Properties predicted by machine learning for possibly hypothetical materials (not simulated directly).

ordered LiTa0.5Nb0.5Se2 (space group #187) | ML-DFT (r2SCAN) | hole effective mass mh*: 0.68 mₑ
scheelite-type SrZnF4, Li_Sr | ML-r2SCAN with HSE06 band edges (remark: further charges may be stable) | trap level Et − Ev (0/-): 2.05 eV